Estimated by a model fitted to DFT

WS₂ (tungsten disulfide) [P6₃/mmc], Li hopping between interstitial positions, bulk 2H, 1+ charge state by ML-estimated DFT (r2SCAN) -> migration barrier 0.61 eV
ordered Hf₀.₅Zr₀.₅O₂ [Pc], Mg–vacancy defect pair (Mg(Hf)–Vac(Hf)), ordered alloy phase by estimated hybrid DFT (HSE06) (remark: shallow levels aren't counted) -> E(-1/-2) - E_VBM 1.54 eV
rutile germanium dioxide, Hf–Zr defect pair (Hf(Ge)–Zr(Ge)) by ML-predicted hybrid DFT (HSE06) -> Eb for neutral pair from neutral constituents (energy cost of separating the pair) 0.1 eV
h-boron nitride [P6₃/mmc], C–Na defect pair (C(B)–Na(B)) by ML-hybrid DFT (HSE06) -> Eb for (C(B)–Na(B))⁺¹ formed from C(B)⁺¹ + Na(B)⁰ (energy cost of separating the pair) 1.25 eV
C [Fd-3m], F on C's site next to F on C's site by ML-hybrid DFT (HSE06) -> Eb for neutral pair from neutral constituents (energy cost of separating the pair) 7.08 eV
4H-silicon carbide, S–Sc defect pair (S(C)–Sc(C)) by ML-estimated hybrid DFT (HSE06) -> Eb for (S(C)–Sc(C))⁺² formed from S(C)⁺² + Sc(C)⁰ (energy cost of separating the pair) 0.39 eV
hexagonal lanthanum oxide [P-3m1], Ni–Ni defect pair (Ni(La)–Niᵢ) by ML-hybrid DFT (HSE06) -> Eb for (Ni(La)–Niᵢ)⁺³ formed from Ni(La)⁰ + Niᵢ⁺³ (energy cost of separating the pair) 0.9 eV
cubic gallium arsenide, La–Si defect pair (La(Ga)–Si(As)) by estimated hybrid DFT (HSE06) -> Eb for (La(Ga)–Si(As))⁻¹ formed from La(Ga)⁰ + Si(As)⁻¹ (energy cost of separating the pair) -0.08 eV